| Formula | Space group | Theory | Bulk modulus [GPa] |
|---|---|---|---|
| monoclinic GeLa3Re | Pm | ML-r2SCAN | 53 |